All results below come from a machine-learned surrogate that estimates what the named method would give; none is a calculation or measurement. Some random noise has been added.

The dopant segregation energy (positive if the dopant prefers the semiconductor interior to every interface site) obtained with ML-r2SCAN for an extra Mn atom between lattice sites at the interface of YIr2 on Ge(110) (remark: an idealized interface) is about -1.9 eV.
For interstitial Zn at the interface that Si(111) forms with BeAu (remark: an idealized interface), we find the ML-r2SCAN dopant segregation energy (best interface site relative to the semiconductor interior, negative if the interface is preferred) to be -1.4 eV.
With the ML-r2SCAN functional, the segregation energy (negative when the best interface site is more stable than a site inside the semiconductor) for an extra Mn atom between lattice sites in the interfacial region of Al/Si(111) (remark: an idealized interface) works out to about -2.10 eV.
The ML-r2SCAN best-site segregation energy (interface minus semiconductor interior) for the Mn interstitial at the LaGe/Si(111) interface (remark: an idealized interface) is -1.64 eV.
We consider a single H interstitial at the interface between Rh2Si (Co2Si type) and Si(111) (remark: an idealized interface), for which the ML-r2SCAN interface segregation energy is about -1.07 eV.
For a system consisting of a substitutional In atom at an interface site in the Ca/Si(001) stack (remark: an idealized interface), the ML-r2SCAN best-site segregation energy is -2.2 eV.
ML-r2SCAN interface segregation energy (lowest-energy interface site minus semiconductor bulk site) for the O_i defect where TiSi (FeB type) meets Ge(111) (remark: an idealized interface): -0.95 eV.
For C substituting for Si where BaSi6 meets Si(001) (remark: an idealized interface), we find the ML-r2SCAN dopant segregation energy (positive if the dopant prefers the semiconductor interior to every interface site) to be about 0.3 eV.
Property: interface segregation energy (lowest-energy interface site minus semiconductor bulk site); system: Si on the Ge sublattice at the Ge(001) face beneath a layer of Sr (remark: an idealized interface); ML-r2SCAN value: -0.2 eV.
For Sc at an interstitial site located at the Si(001)/Hf2Ni boundary (remark: an idealized interface), the segregation energy expected from ML-r2SCAN is -3.45 eV.
Our ML-r2SCAN estimate of the segregation energy (best interface site versus semiconductor bulk, negative values favour pile-up) for As on the Si sublattice in the interfacial region of VPt2/Si(110) (remark: an idealized interface) is -0.9 eV.
The ML-r2SCAN bulk-to-interface segregation energy for In on a host lattice site at the plane of contact between amorphous Hf2La2O7 and Si(001) (remark: an idealized interface; a learned potential made the glass) is -0.38 eV.
Question: For YSb on Ge(001) with an extra F atom between lattice sites at the interface (remark: an idealized interface), what is the segregation energy (best interface site versus semiconductor bulk, negative values favour pile-up) in ML-r2SCAN? Answer: -3.1 eV.
Using ML-r2SCAN, we find that the best-site segregation energy for one Au atom in an interstitial position located at the Si(110)/Mo3Ga boundary (remark: an idealized interface) is -2.1 eV.
In the case of one N atom in an interstitial position at the interface that Ge(111) forms with Sn (remark: an idealized interface), the interface segregation energy (referenced to the dopant inside the semiconductor, negative if the best interface site attracts it) from ML-r2SCAN is -1.5 eV.
Within the ML-r2SCAN approximation, the segregation energy (energy change on moving the dopant from inside the semiconductor to its most stable interface site) for H at an interstitial site at the junction of PdGe (MnP type) and Si(111) (remark: an idealized interface) takes the value -0.5 eV.
